Machine-learning estimates, not calculations

YF3 (space group Pnma), +1 state of the N_F-V_F pair, orthorhombic / ML-predicted HSE06 / migration barrier: 0.86 eV
germanium, Ga atom occupying a Ge site next to substitutional Se on the Ge sublattice / ML-HSE06 / fixed-charge binding energy for Ga_Ge(-1) + Se_Ge(+2) → Ga_Ge–Se_Ge(+1): 0.94 eV
α-Al2O3, As_Al-Si_O pair / estimated HSE06 (remark: shallow levels aren't counted) / +6/+4 thermodynamic level (from VBM): 1.45 eV
diamond (C), substitutional I on the C site and O on the C sublattice on neighbouring sites / ML-predicted HSE06 / neutral-state association energy: 5.88 eV
Y2O3, N interstitial with charge +3, bixbyite / ML-estimated r2SCAN / activation energy for migration: 0.99 eV
wurtzite GaN, La on Ga's site next to Y on Ga's site / estimated HSE06 / binding energy (positive if they attract) (Fermi level at the valence band's top): 0 eV
α-quartz SiO2 (space group P3221), nearest-neighbour configuration of a single Y atom replacing Si and one Al atom in place of a host Si atom / ML-predicted HSE06 / charge-neutral pair binding energy: 1.17 eV
bixbyite In2O3, Ge substituting for In paired with Sr in place of one In atom / surrogate HSE06 / charge-neutral pair binding energy: 2.62 eV
tungstenite (WS2) (space group P63/mmc), Cl_i defect directly beside an extra Be atom between lattice sites / ML-HSE06 (remark: shallow levels aren't counted) / CBM-referenced depth of ε(+1/0): 0.29 eV
HfZrO4 (space group Pc), Ga replacing a Zr atom next to Ta on the Hf site, an ordered alloy / surrogate HSE06 / defect-pair binding energy for Ga_Zr(-1) + Ta_Hf(-1) → Ga_Zr–Ta_Hf(-2): 0.06 eV
baddeleyite (ZrO2), nearest-neighbor pair of a Be interstitial and C substituting for Zr / surrogate HSE06 / binding energy (positive if they attract) (C_Zr(-2) + Be_i(+2) → C_Zr–Be_i(0)): 3.16 eV
β-Si3N4, O_N-Re_Si pair / surrogate HSE06 / binding energy (positive if they attract) (O_N(0) + Re_Si(0) → O_N–Re_Si(0)): 1.71 eV
quartz-type GeO2, complex of antimony at a germanium site and tin on the germanium site / ML-predicted HSE06 / binding energy of the neutral pair: 0.06 eV
InGaZnO4 (space group P2/m), Li on Zn's site next to Y on Zn's site, an ordered alloy / ML-predicted HSE06 / equilibrium binding energy at mid-gap: 0.52 eV
zinc-blende SiGe (space group F-43m), Pt on Ge's site next to interstitial Li, an ordered alloy / surrogate HSE06 (remark: shallow levels aren't counted) / energy of the +1/0 transition below the conduction band bottom: 0.75 eV
bixbyite Sc2O3, S_O–V_O pair [0] / ML-HSE06 / migration enthalpy: 3.19 eV